Estimates, from a fitted model

ML-estimated volume per atom V₀ [Å³]
InTe2H7C3: 15.01
N2H8NbO3F (Pna2_1): 8.96
Li3Cr7As5O35: 13.26
Mg2Zn2In3AgS9: 22.7
O3As2H26S8Br10 (C2/c): 16.39
LiLa2BaO6: 14.72
Li2FeB4H10S3: 10.80
RbH4C4N2ClO3: 12.85
La11Sn4Se6 (lanthanum tin selenide): 30.7
Ba9Ga2O12 (barium gallium oxide): 18.72
Cs2Mo1.92Ti0.08PbO8 (C2/m): 19.76
Cu5Si2Te7: 25.3
TbIr2Ge2 (terbium iridium germanide): 17.37
Er2H2W3Se2O17: 12.67
BaCaSc4O8 (barium calcium scandium oxide): 13.06
Pr2As3H5S10 (P2_1/c): 19.93